Estimated by a model fitted to DFT

Calculations on monoclinic Ca₃WO₆(101̄) on top of cubic TlBr(110) with estimated r2SCAN+rVV10 yield a work of separation (WoS) of 1.01 J/m^2.
Calculations on P3121 BaZnO2(10-10) on Pm-3m RbAu(110) with estimated r2SCAN+rVV10 yield a work of separation (WoS) of 0.89 J/m^2.
With estimated r2SCAN+rVV10, we obtain for orthorhombic CoB(210) on top of tetragonal SrMoO₄(001) (remark: this method failed a lab check: work of separation) a work of separation (WoS) of 0.75 J/m^2.
With estimated r2SCAN+rVV10, we obtain for rhombohedral PdCoO₂(0001) on top of cubic Cs₂ZrCl₆(110) (remark: this method failed a lab check: work of separation) a work of separation (WoS) of 0.77 J/m^2.
Calculations on tetragonal Ta₃B₂(111) on top of tetragonal BaTe₃(100) with estimated r2SCAN+rVV10 (remark: this method failed a lab check: work of separation) yield a work of separation (WoS) of 2.57 J/m^2.
With estimated r2SCAN+rVV10, we obtain for cubic RbF(100) on top of tetragonal Cu₂S(101) a work of separation (WoS) of 0.4 J/m^2.
With estimated r2SCAN+rVV10, we obtain for cubic TmAu(110) on top of hexagonal LaZn₅(112̄1) a work of separation (WoS) of 2.26 J/m^2.
With estimated r2SCAN+rVV10, we obtain for hexagonal Ru(101̄1) on top of cubic NdHg(111) a work of separation (WoS) of 3.47 J/m^2.
With estimated r2SCAN+rVV10, we obtain for trigonal Sc₂C(011̄1) on top of orthorhombic Sr₂Si(001) (remark: this method failed a lab check: work of separation) a work of separation (WoS) of 1.11 J/m^2.
With estimated r2SCAN+rVV10, we obtain for rhombohedral PtCoO₂(0001) on top of cubic Co(100) a work of separation (WoS) of 5.92 J/m^2.
Calculations on I4/mcm Ta2Ni(110) on R-3m RbLaS2(0001) with estimated r2SCAN+rVV10 (remark: this method failed a lab check: work of separation) yield a work of separation (WoS) of 0.41 J/m^2.
With estimated r2SCAN+rVV10, we obtain for orthorhombic NdRhO₃(100) on top of orthorhombic SrTa₂O₆(100) a work of separation (WoS) of 2.65 J/m^2.
Calculations on Pnma IrGe(011) on Fm-3m AcH2(111) with estimated r2SCAN+rVV10 yield a work of separation (WoS) of 2.19 J/m^2.
With estimated r2SCAN+rVV10, we obtain for hexagonal NdGa₂(101̄1) on top of orthorhombic AlO₂H(100) (remark: this method failed a lab check: work of separation) a work of separation (WoS) of 0.68 J/m^2.
Calculations on P63/mmc Mg(10-10) on Cmcm SrSn(010) with estimated r2SCAN+rVV10 yield a work of separation (WoS) of 1.04 J/m^2.
Calculations on P21/m TaSe3(10-1) on R-3m KErS2(0001) with estimated r2SCAN+rVV10 (remark: this method failed a lab check: work of separation) yield a work of separation (WoS) of 0.34 J/m^2.